Estimates from a network trained on simulations for possibly hypothetical materials (not calculations)

Within ML-r²SCAN, orthorhombic GaHg₃Pd₃S₁₂Sc₃ (110) (space group Cmc2₁) is found to have a specific surface energy of 0.4 J/m^2.